# Learned estimates of DFT results for materials that may not exist (not calculations)

We ran ML-r²SCAN+SOC on Rb2MgAs2S6 (C2/m) and found that its magnitude of the valence-band spin splitting is 0.00 meV.

When Ba2BiScS5 (Cmc21) is calculated with ML-r²SCAN+SOC, the magnitude of the valence-band spin splitting is 1.26 meV.

When lithium tetraselenophosphate (Li3PSe4) (P-43n) is calculated with ML-r²SCAN+SOC, the magnitude of the valence-band spin splitting is 0.37 meV.

We ran ML-r²SCAN+SOC on PbBiVO6 (P42nm) and found that its magnitude of the valence-band spin splitting is 2.17 meV.

When AlBF6 (P2/c) is calculated with ML-r²SCAN+SOC, the magnitude of the valence-band spin splitting is 0.00 meV.

We ran ML-r²SCAN+SOC on SrAg2S2 (R-3m) and found that its magnitude of the valence-band spin splitting is 0.00 meV.

We ran ML-r²SCAN+SOC on Sn30H28Cl2Ti4O2Pt (P-1) and found that its magnitude of the valence-band spin splitting is 0.00 meV.

We ran ML-r²SCAN+SOC on PbTiSO6 (P-31c) and found that its magnitude of the valence-band spin splitting is 0.00 meV.

We ran ML-r²SCAN+SOC on FrNaBr2 (Cmcm) and found that its magnitude of the valence-band spin splitting is 0.00 meV.

We ran ML-r²SCAN+SOC on RbFrBr2 (R-3m) and found that its magnitude of the valence-band spin splitting is 0.00 meV.

When Ra2SrF6 (Immm) is calculated with ML-r²SCAN+SOC, the magnitude of the valence-band spin splitting is 0.00 meV.

When BeCdSeS (P1) is calculated with ML-r²SCAN+SOC, the magnitude of the valence-band spin splitting is 3.23 meV.

We ran ML-r²SCAN+SOC on Na3SrP2 (C2/m) and found that its magnitude of the valence-band spin splitting is 0.00 meV.

When Sr6Te5Se (C2/m) is calculated with ML-r²SCAN+SOC, the magnitude of the valence-band spin splitting is 0.00 meV.

We ran ML-r²SCAN+SOC on C6H8Be2F6N4 (C2/c) and found that its magnitude of the valence-band spin splitting is 0.00 meV.

When KBi3O4I2 (Amm2) is calculated with ML-r²SCAN+SOC, the magnitude of the valence-band spin splitting is 26.46 meV.